Approximate values: calculated results with some random noise added.

For the Ta–vacancy pair moving on the W sublattice in W (Im-3m, No. 229, bcc), the vacancy formation energy expected from approximate r²SCAN is 3.47 eV.
For tellurium in platinum at 450 K, approximate r²SCAN gives the segregation energy at the deepest site as -1.24 eV.
In approximate dielectric-dependent hybrid + SOC, the electron barrier from the first layer into the second associated with KNbO3/LaScO3 on NdScO3(001) (remark: this method failed a lab check: barrier for electrons) is about 3.3 eV.
The predicted electron barrier for AuSn(0001) [P63/mmc] on top of Te(10-10) [P3121] (remark: this method failed a lab check: a barrier's change between two metals on one substrate), using approximate r2SCAN+rVV10 with HSE06 band edges, is -0.1 eV.
Note that the approximate HSE06 transition level below conduction band (+2/0) for a complex of H at an interstitial site and H at an interstitial site in C (Fd-3m, No. 227) (remark: at or just beyond a band edge in HSE06) is 5.12 eV.
Approximate r²SCAN | the Ge/Si(110) heterojunction with P on an interfacial Ge or Si site (areal density 1.59 × 10¹⁴ cm⁻²) | partition energy (inside Ge less inside Si) | about 0.3 eV
Question: For the LaIn0.75Ga0.25O3/KNbO3 heterojunction on a (001) LaGa0.25In0.75O3 substrate (remark: this method failed a lab check: barrier for electrons), what is the electron barrier from the first layer into the second in approximate dielectric-dependent hybrid + SOC? Answer: -1.87 eV.
Estimated segregation energy (from the interior of In0.5Al0.5P) for an interfacial Fe impurity occupying the Al, Ga or In site in the In0.5Al0.5P-on-In0.5Ga0.5P(001) heterostructure (areal density 1.55 × 10¹⁴ cm⁻²) (approximate r²SCAN): -0.05 eV.
Approximate r2SCAN+rVV10 puts the work of separation for bilayer Ta2PdTe6 (remark: this method failed a lab check: work of separation) at about 0.12 J/m².
Note that the approximate HSE06 binding energy (positive if they attract) (Fermi level at mid-gap) for a complex of a F-for-O substitution and a F-for-O substitution in GaInO4Zn (P2/m, No. 10, ordered mixed crystal) is -0.4 eV.
Within the approximate r2SCAN+rVV10 approximation, the unrelaxed work of separation for a Mg(10-10) contact to 1L WSi2N4 takes the value about 0.4 J/m².
If approximate r²SCAN is used for Al in place of Ga or In at the interface of In0.25Ga0.75N on GaN(0001) (2.85×10¹⁴ per cm²), the resulting energy relative to the main interface site (in place of Ga, in the interior of GaN) is about 0.09 eV.
